Compound, Space group, Functional, Remark, Result
Zn3Mo2O9(001) on SnSb2Te4(0001), -, ML-r²SCAN+rVV10, this method failed a lab check, work of separation 0.30 J/m²
K2PbF4, P21/c, ML-r2SCAN, -, mean electron effective mass 1.20 m_e
Sr2Rb3SbO6, C2/m, ML-HSE06, -, estimated band gap 3.90 eV
WOI3, P42/mnm, ML-r²SCAN+U+rVV10, without LO-TO splitting, highest zone-center phonon frequency 505 cm-1
HgScZrPSe2(0001) surface, P3m1, ML-RPBE, -, adsorption energy of H by RPBE 0.91 eV
Ti4CePb5O15, Cmm2, ML-r2SCAN, -, electronic permittivity 6.30
Mo2Cu3La6O18, P42/mnm, ML-r²SCANh, without LO-TO splitting, highest zone-center phonon frequency 814 cm-1
In0.54Zn0.34Sn0.08Y0.04Ox glass, -, ML-r²SCAN+rVV10, a learned potential made the glass, density 6.47 g/cm³